Machine-learning estimates, not calculations

Fe replacing Zr neighboring a K interstitial defect in HZO (Pc) (an ordered alloy) was studied in ML-predicted hybrid DFT (HSE06), where its pair binding energy for Fe_{Zr}′′′ + Kᵢ• → (Fe_{Zr}–Kᵢ)′′ (positive = bound) equals 1.16 eV.